Surrogate-model predictions

Cd(0001) on V-ended V3Si(111) (A15 structure) was studied in ML-predicted r²SCAN+rVV10 (remark: this method has passed no lab check, and failed one on pairs that react), where its work of separation equals 2.38 J/m². Within ML-predicted r²SCAN+rVV10, the I4/mmm Hf3Te2(001)/Pm-3n Nb3Sn(110) interface is found to have a work of separation of 1.64 J/m². Within ML-predicted r²SCAN+rVV10, the I4/mmm TiAl3(112)/Pnma Pd3B(001) interface is found to have a work of separation of 3.62 J/m². the VSi2(0001) (C40 structure)/NiAl(110) interface was studied in ML-predicted r²SCAN+rVV10 (remark: this method has passed no lab check, and failed one on pairs that react), where its work of separation equals 3.3 J/m². Within ML-predicted r²SCAN+rVV10, the Im-3m V(110)/Pm-3m ZrIr3(110) interface is found to have a work of separation of 6.08 J/m². Within ML-predicted r²SCAN+rVV10, the P42/mnm IrO2(110)/P4/mbm RbAlF4(001) interface (remark: this method failed a lab check: work of separation) is found to have a work of separation of 0.2 J/m². the I41/amd Sn(110)/R-3m RbDyO2(0001) interface was studied in ML-predicted r²SCAN+rVV10 (remark: this method failed a lab check: work of separation), where its work of separation equals 0.39 J/m². the Ta-terminated Ta2N(0001) (ε-Fe2N structure)/Ir(001) interface was studied in ML-predicted r²SCAN+rVV10 (remark: this method has passed no lab check, and failed one on pairs that react), where its work of separation equals 7.61 J/m². Within ML-predicted r²SCAN+rVV10, Pnma Sr3SiO(010) on P63mc CdS(11-20) is found to have a work of separation of 1.24 J/m². Al(111) on HfSi(210) (FeB structure) was studied in ML-predicted r²SCAN+rVV10 (remark: this method has passed no lab check, and failed one on pairs that react), where its work of separation equals 2.3 J/m². I-43d Cu15Si4(110) on R-3m CuInO2(11-20) was studied in ML-predicted r²SCAN+rVV10 (remark: this method failed a lab check: work of separation), where its work of separation equals 1.88 J/m². Within ML-predicted r²SCAN+rVV10, the Pm-3m CoAl(110)/P-3m1 BaMg2Sb2(0001) interface (remark: this method failed a lab check: work of separation) is found to have a work of separation of 1.73 J/m². the P42/n Nb3Si(110)/Pm-3m TbZn(110) interface was studied in ML-predicted r²SCAN+rVV10, where its work of separation equals 3.03 J/m². Within ML-predicted r²SCAN+rVV10, the P6/mmm TiB2(10-11)/Imma BaAg2(011) interface is found to have a work of separation of 1.6 J/m². Fm-3m YB12(110) on Pm-3m LaZn(110) was studied in ML-predicted r²SCAN+rVV10, where its work of separation equals 3.56 J/m². Within ML-predicted r²SCAN+rVV10, Fm-3m Al(100) on I-4 ZnIn2Te4(100) (remark: this method failed a lab check: work of separation) is found to have a work of separation of 0.5 J/m². the Fm-3m Au(110)/Fd-3m PrPt2(110) interface was studied in ML-predicted r²SCAN+rVV10, where its work of separation equals 2.87 J/m². Within ML-predicted r²SCAN+rVV10, the Pm-3m YZn(110)/I41md NbAs(001) interface is found to have a work of separation of 3.41 J/m². P-6m2 NbN(10-10) on Fd-3m ZnGa2O4(100) was studied in ML-predicted r²SCAN+rVV10 (remark: this method failed a lab check: work of separation), where its work of separation equals 1.54 J/m². Within ML-predicted r²SCAN+rVV10, the I4/mmm HfH2(101)/I41/amd LuPO4(110) interface (remark: this method failed a lab check: work of separation) is found to have a work of separation of 1.09 J/m². the Fdd2 Y3Ge5(011)/Fm-3m ScSe(100) interface was studied in ML-predicted r²SCAN+rVV10, where its work of separation equals 1.09 J/m². Within ML-predicted r²SCAN+rVV10, the Im-3m Cs(100)/Fm-3m LiF(100) interface (remark: this method failed a lab check: work of separation) is found to have a work of separation of 0.22 J/m². the P6322 Ni3N(10-11)/Pm-3m TiTc(110) interface was studied in ML-predicted r²SCAN+rVV10, where its work of separation equals 4.43 J/m². Within ML-predicted r²SCAN+rVV10, the Fm-3m Li3Sb(110)/F-43m AlP(110) interface is found to have a work of separation of 0.92 J/m².